Surrogate-model predictions

At the ML-r2SCAN+rVV10 level, the Ni3Sn4(001)/AuSn4(010) interface shows a work of separation of 1.21 J/m².